# Surrogate-model predictions for real and hypothetical materials

We ran ML-r²SCAN, quasi-harmonic to first order on CoBS3 [P6_1] and found that its r2SCAN-calculated average linear thermal expansivity at T = 300 K is 7.4 10⁻⁶/K.